Rough figures, taken from calculations and perturbed at random

Q: What does approximate HSE06 give for tantalum replacing a hafnium atom next to an extra, interstitial hydrogen atom in polar orthorhombic HfO2 (remark: some electrons of Ta_Hf–H_i(-5) may be the host's own; some electrons of Ta_Hf(-4) may be the host's own)?
A: The binding energy for Ta_Hf(-4) + H_i(-1) → Ta_Hf–H_i(-5) is 0.44 eV.

Q: What does approximate HSE06 give for Ge on the Al sublattice directly beside a single O vacancy in alpha-Al2O3 (space group R-3c) (remark: Ge_Al–v_O can rearrange into a lower defect)?
A: The binding energy of the pair in charge state +3 is -0.73 eV.

Q: What does approximate HSE06 give for the Ge_Al-Sc_Al complex in wurtzite AlN (space group P63mc)?
A: The binding energy for Ge_Al(-1) + Sc_Al(0) → Ge_Al–Sc_Al(-1) is 0.2 eV.

Task: estimate the approximate HSE06 result for W on Hf's site next to a vacancy of O in HfZrO4 (space group Pc) (an ordered alloy) (remark: some electrons of W_Hf–v_O(-3) may be the host's own; some electrons of W_Hf–v_O(-4) may be the host's own).
Answer: -3/-4 thermodynamic level (from VBM) 5.3 eV

Task: estimate the approximate HSE06 result for Mn on the Ga sublattice as a nearest neighbour of an extra N atom between lattice sites in wurtzite GaN.
Answer: binding energy (positive if they attract) (Mn_Ga(-1) + N_i(+1) → Mn_Ga–N_i(0)) 1.85 eV

Task: estimate the approximate HSE06 result for Mg on the Zr sublattice adjacent to one H atom in an interstitial position in monoclinic ZrO2 (remark: the host may rearrange around Mg_Zr–H_i(+1); the host may rearrange around Mg_Zr(+2)).
Answer: binding energy (positive if they attract) (Fermi level at the host's own trapped hole's level) -0.1 eV

Q: What does approximate HSE06 give for C on Si's site next to P on Si's site in β-Si3N4?
A: The charge transition level (+1/0) below the conduction band minimum is 3.23 eV.

Q: What does approximate HSE06 give for a complex of calcium replacing a lanthanum atom and silicon replacing an aluminum atom in rhombohedral perovskite LaAlO3?
A: The binding energy for all-neutral constituents is 5.18 eV.

Task: estimate the approximate HSE06 result for the Ti_Si substitutional defect directly beside a vacancy left by a missing Si atom in 4H-SiC (remark: Ti_Si–v_Si(-4) may not be converged; Ti_Si–v_Si can rearrange into a lower defect; v_Si can rearrange into a lower defect).
Answer: fixed-charge binding energy (q = -4) 0.16 eV